According to ML-HSE, LiTiCrSe4 (Cm) has an estimated band-gap energy of 0.7 eV. At the ML-r2SCAN with HSE06 band edges level, an Ir dopant on a Zr site (Ir_Zr) in CaZrV2O8 (I-4m2) (in the growth environment that most promotes this defect) (remark: further charges may be stable) shows a defect formation energy at mid-gap of 2.9 eV. At the ML-r²SCAN level, Np4AsH8S (P-1) shows an effective mass of a hole (m*h) of 9 m0. At the ML-r²SCAN level, Y3Pd2Ga (P2_1/c) shows an incompressibility of 80 GPa. According to ML-RPBE, a (10-10)-oriented surface of Mn2AsC (P6_3/mmc) has an oxygen adsorption energy calculated with the RPBE functional of 0.2 eV. At the ML-r2SCAN+rVV10 level, bilayer FeSbSe2F (remark: this method failed a lab check) shows a W_sep of 0.35 J/m^2. At the ML-r2SCAN+U level, Cs3TlO2 (P4_12_12) shows an estimated band-gap energy of 1.8 eV. At the ML-r2SCAN+rVV10 level, the (21-30) surface of InNbO2 (P-6m2) shows a surface energy of 1.3 J/m^2. At the ML-r²SCAN level, a-Si0.62Mg0.35Ti0.03O1.65 (remark: a learned potential made the glass) shows a form. energy of -2.9 eV atom⁻¹. At the ML-r²SCAN level, Zn3S2Cl2 (I2_13) shows a static dielectric constant κ of 8. At the ML-r²SCAN level, the ZnS (001)/ReSi interface shows an interfacial energy per unit area (γ_int) of 1.7 J/m^2. At the ML-r²SCAN level, a (10-1)-oriented surface of Li4MnNbW2O12 (P1) shows an ionisation energy of 5.5 eV. According to ML-r²SCAN, amorphous Si82Mg18 oxynitride with 21% N (remark: a learned potential made the glass) has a static dielectric constant of 5.9. At the ML-r2SCAN+rVV10 level, amorphous Fe37Ta29Lu20Hf14 oxide (remark: a learned potential made the glass) shows a Young's modulus of 104 GPa. At the ML-r²SCAN level, the AlSb (001)/RhPb2 interface shows an interfacial energy per unit area (γ_int) of 0.3 J/m^2. At the ML model of a learned potential level, a-Si0.71Ta0.18La0.11O2.035 shows a mass per unit volume of 3.5 g/cm3.